Values estimated by a neural network for materials that may not exist (not calculations).

[ML-r2SCAN shifted to the HSE06 gap] SrB₂S₄ (P2/c): RI at 589 nm = 2.30
[ML-r2SCAN shifted to the HSE06 gap] CsHgF₃ (Pm3̄m): RI at 589 nm = 1.71
[ML-r2SCAN shifted to the HSE06 gap] Rb₄Sb₂O₇ (C2/c): RI at 589 nm = 1.69
[ML-r2SCAN+U shifted to the HSE06 gap] Li7MnGaFeO8 (P4/mmm): RI at 589 nm = 1.95
[an ML model of an independent-particle absorption spectrum (r2SCAN+D4, shifted to HSE06's gap)] FrCsS₈Br₆ (P1̄): RI at 589 nm = 2.37
[ML-r2SCAN+rVV10 shifted to the HSE06 gap] FrBiO₂ (C2/c): RI at 589 nm = 2.03
[ML-r2SCAN shifted to the HSE06 gap] Pb2SnS4 (P-1): RI at 589 nm = 3.26
[ML-r2SCAN+U shifted to the HSE06 gap] BaMgFeF₇ (P2₁/c): RI at 589 nm = 1.53